Estimated by a model fitted to DFT

estimated r2SCAN+rVV10 predicts that a film of Fm-3m KI(100) on Fm-3m Li2S(111) has a work of separation of 0.22 J/m².
estimated r2SCAN+rVV10 gives a film of Pc Ag2ZnSiS4(010) on C2/c YNbO4(22-1) a work of separation of 0.92 J/m².
estimated r2SCAN+rVV10 predicts that C2/c Cu6Sn5(001) on Im-3m Ta(110) has a work of separation of 3.34 J/m².
estimated r2SCAN+rVV10 gives a film of R-3c LaCuO3(11-20) on P63/mmc Ti2GaN(0001) a work of separation of 7.46 J/m².
estimated r2SCAN+rVV10 predicts that a film of Pbcn Mo2C(101) on Pm-3m ThRh3(111) has a work of separation of 3.85 J/m².
estimated r2SCAN+rVV10 gives a film of P63/mmc Co(10-10) on R-3m BaGeF6(01-12) (remark: this method failed a lab check: work of separation) a work of separation of 0.55 J/m².
estimated r2SCAN+rVV10 gives the YF3(010)/Hf(0001) interface (remark: this method failed a lab check: a work of adhesion's change between two substrates) a work of separation of 0.8 J/m².
estimated r2SCAN+rVV10 gives Pm-3m FeCo(110) on Pbam Ca2SnO4(010) (remark: this method failed a lab check: work of separation) a work of separation of 2.66 J/m².
estimated r2SCAN+rVV10 gives P63/mmc Zn(0001) on R-3m NaRhO2(0001) (remark: this method failed a lab check: work of separation) a work of separation of 0.74 J/m².
estimated r2SCAN+rVV10 gives a film of Fm-3m Pb(110) on P-31m CaSb2O6(11-20) (remark: this method failed a lab check: work of separation) a work of separation of 1.16 J/m².
estimated r2SCAN+rVV10 gives a film of Im-3m Ta(110) on Imm2 SrSi6N8(010) (remark: this method failed a lab check: work of separation) a work of separation of 3.5 J/m².
estimated r2SCAN+rVV10 predicts that a film of I-42d CuInSe2(103) on F-43m CdS(110) has a work of separation of 0.6 J/m².
estimated r2SCAN+rVV10 gives P-3m1 Ti2O(0001) on R3m InSe(0001) (remark: this method failed a lab check: work of separation) a work of separation of 2.34 J/m².
estimated r2SCAN+rVV10 gives a film of Cmc21 Ca3Ti2O7(100) on R-3c NdAlO3(01-12) a work of separation of 1.52 J/m².
estimated r2SCAN+rVV10 gives a film of P-3m1 TiSe2(0001) on P6/mmm YbSi2(10-11) a work of separation of 0.82 J/m².
estimated r2SCAN+rVV10 gives a film of P6222 NbSi2(0001) on P-6m2 NbN(10-12) a work of separation of 3.8 J/m².